Rough figures, taken from calculations and perturbed at random

approximate r²SCAN predicts that V_O-mediated C_O diffusion in polar orthorhombic hafnia (space group Pca21) (neutral charge state) has an Em along [0 0 1] of 1.87 eV.